Machine-learning estimates, not calculations

cuprite Cu2O, Si_O-H_i complex | surrogate HSE06 | binding energy (positive if they attract) (Si_O(0) + H_i(-1) → Si_O–H_i(-1)) 0.31 eV
α-Al2O3, Li on Al's site next to Lu on Al's site | ML-estimated HSE06 | complex binding energy, Li_Al(-2) + Lu_Al(0) → Li_Al–Lu_Al(-2) 0.23 eV
β-Ga2O3 (space group C2/m), interstitial Ga paired with an O atom at an interstitial site | ML-estimated HSE06 | complex binding energy with E_F at mid-gap 1.2 eV
zinc-blende CdTe (space group F-43m), complex of the Sr-on-Cd substitution and one H atom in an interstitial position at nearest-neighbour separation | ML-estimated HSE06 | stabilization energy of the pair in Sr_Cd(0) + H_i(+1) → Sr_Cd–H_i(+1) 0.23 eV
low quartz (SiO2), C_O-Li_i complex | surrogate HSE06 | charge-neutral pair binding energy 4.11 eV
4H-SiC, In on Si's site next to interstitial Cu | ML-HSE06 | reaction energy gain for In_Si(-1) + Cu_i(+1) → In_Si–Cu_i(0) 0.75 eV
anatase TiO2, Mg on Ti's site next to P on O's site | ML-predicted HSE06 | energy gain upon Mg_Ti(-2) + P_O(-1) → Mg_Ti–P_O(-3) -0.32 eV
h-BN, O_N substitution beside manganese substituting for boron | ML-predicted HSE06 | binding energy of the pair in charge state -2 2.56 eV
rhombohedral LaAlO3 (space group R-3c), B on La's site next to Be on La's site | ML-HSE06 | E_B (neutral) 0.76 eV
zinc-blende GaAs, Cu on Ga's site next to interstitial F | ML-predicted HSE06 | pair binding energy at total charge -1 0.53 eV
monoclinic ZrO2, substitutional barium on the zirconium sublattice paired with substitutional tin on the zirconium sublattice | surrogate HSE06 | binding energy (positive if they attract) (between neutral defects) 0.69 eV
bulk 2H-MoS2, Se on S's site next to Zn on Mo's site | estimated HSE06 | fixed-charge binding energy for Se_S(0) + Zn_Mo(0) → Se_S–Zn_Mo(0) 0.19 eV
wurtzite GaN, Sn on the Ga sublattice and the Hf-on-Ga substitution on neighbouring sites | ML-estimated HSE06 | binding energy of the pair in charge state 0 -0.31 eV
2H-AlN, N_i interstitial beside Fe substituting for Al | ML-predicted HSE06 | binding energy in the neutral charge state 1.14 eV
diamond cubic Si (space group Fd-3m), B atom occupying a Si site paired with Ga substituting for Si | ML-HSE06 | complex binding energy, B_Si(-1) + Ga_Si(-1) + h⁺ → B_Si–Ga_Si(-1) -0.02 eV
zinc-blende AlAs, Ca_Al-V_Al pair | estimated HSE06 | binding energy of the +1 complex 1.23 eV